At the ML-r2SCAN+rVV10 level, cubic V(100) deposited on tetragonal ZnSnSb2(100) (remark: this method failed a lab check) shows a work of separation (WoS) of 2.67 J m-2.
At the ML-r2SCAN+rVV10 level, Pna21 MgGeN2(010) on Fm-3m Co(110) (remark: this method failed a lab check) shows a work of separation (WoS) of 2.62 J m-2.
At the ML-r2SCAN+rVV10 level, rhombohedral MgAl2Se4(0001) deposited on trigonal La2O3(0001), lattice match 3 (remark: this method failed a lab check) shows a work of separation (WoS) of 0.30 J m-2.
At the ML-r2SCAN+rVV10 level, hexagonal CdSe(10-10) deposited on trigonal SrMg2As2(10-11) (remark: this method failed a lab check) shows a work of separation (WoS) of 0.63 J m-2.
At the ML-r2SCAN+rVV10 level, trigonal BaMg2Bi2(0001) deposited on rhombohedral RbSmS2(0001) (remark: this method failed a lab check) shows a work of separation (WoS) of 0.18 J m-2.
According to ML-r2SCAN+rVV10, hexagonal Ti5Si3(10-10) deposited on cubic ZrN(100) (remark: this method failed a lab check) has a work of separation (WoS) of 2.95 J m-2.
At the ML-r2SCAN+rVV10 level, cubic BaSnO3(110) deposited on cubic MgAl2O4(110) (remark: this method failed a lab check) shows a work of separation (WoS) of 3.03 J m-2.
According to ML-r2SCAN+rVV10, monoclinic Sc2Si2O7(010) deposited on rhombohedral CdCl2(0001) (remark: this method failed a lab check) has a work of separation (WoS) of 0.31 J m-2.
According to ML-r2SCAN+rVV10, cubic LaNi2(111) deposited on orthorhombic SrZnO2(001) (remark: this method failed a lab check) has a work of separation (WoS) of 2.03 J m-2.
According to ML-r2SCAN+rVV10, tetragonal ZnIn2Te4(100) deposited on tetragonal In(110) (remark: this method failed a lab check) has a work of separation (WoS) of 0.61 J m-2.
According to ML-r2SCAN+rVV10, I4/mcm TiSb2(101) on Fm-3m NdSb(100) (remark: this method failed a lab check) has a work of separation (WoS) of 1.07 J m-2.
According to ML-r2SCAN+rVV10, I4/mcm W5Si3(101) on I-42m Cu2ZnGeSe4(001) (remark: this method failed a lab check) has a work of separation (WoS) of 2.04 J m-2.